Machine-learning estimates, not calculations

According to ML-predicted r2SCAN+rVV10, cadmium (0001) bonded to Pd-terminated PdCoO2 (0001) (delafossite type) (remark: this method has passed no lab check, and failed one on pairs that react) has a work of separation of 3.11 J/m². At the ML-predicted r2SCAN+rVV10 level, P6/mmm YCo5(10-10) on R-3c AlF3(01-12) (remark: this method failed a lab check: work of separation) shows a work of separation of 1.02 J/m².